ML-r2SCAN meta-GGA predicts that ordered NbIn0.25Ga0.75Sn2 [Pm] has a predicted band gap of 0.00 eV.